ML estimates for possibly hypothetical materials

Task: estimate the ML-r2SCAN+rVV10 result for orthorhombic MgTi2O5(110) on cubic Si(110), fit 3 (remark: this method failed a lab check).
Answer: work of separation 1.25 J/m²

Q: What does ML-r2SCAN+rVV10 give for R-3m RbSmS2(0001) on Pm-3m TiRe(100), fit 2 (remark: this method failed a lab check)?
A: The work of separation is 0.35 J/m².

Q: What does ML-r2SCAN+rVV10 give for antifluorite Li2O(111) on cubic C(110), fit 2 (remark: this method failed a lab check)?
A: The work of separation is 0.48 J/m².

Task: estimate the ML-r2SCAN+rVV10 result for tetragonal TiAl(101) on cubic AlAs(110) (remark: this method failed a lab check).
Answer: work of separation 1.80 J/m²

Q: What does ML-r2SCAN+rVV10 give for trigonal Ge2Sb2Te5(0001) on cubic Tl2PtCl6(110) (remark: this method failed a lab check)?
A: The work of separation is 0.26 J/m².

Task: estimate the ML-r2SCAN+rVV10 result for SiO2(100) [P41212] on tetragonal TiGa3(112) (remark: this method failed a lab check).
Answer: work of separation 2.27 J/m²

Task: estimate the ML-r2SCAN+rVV10 result for trigonal Ag2F(01-11) on cubic TiN(100) (remark: this method failed a lab check).
Answer: work of separation 1.80 J/m²

Q: What does ML-r2SCAN+rVV10 give for cubic TiRu(110) on cubic SrF2(111) (remark: this method failed a lab check)?
A: The work of separation is 0.81 J/m².

Q: What does ML-r2SCAN+rVV10 give for orthorhombic FeB(001) on monoclinic CuAl(001) (remark: this method failed a lab check)?
A: The work of separation is 3.47 J/m².

Task: estimate the ML-r2SCAN+rVV10 result for tetragonal CoSn2(101) on cubic CdTe(110) (remark: this method failed a lab check).
Answer: work of separation 0.57 J/m²

Task: estimate the ML-r2SCAN+rVV10 result for orthorhombic AlGaN2(100) [wurtzite (11-20)] on antiperovskite Na3OCl(100), fit 3 (remark: this method failed a lab check).
Answer: work of separation 2.06 J/m²

Task: estimate the ML-r2SCAN+rVV10 result for rock-salt LiH(100) on fcc Cu(100), fit 3 (remark: this method failed a lab check).
Answer: work of separation 1.35 J/m²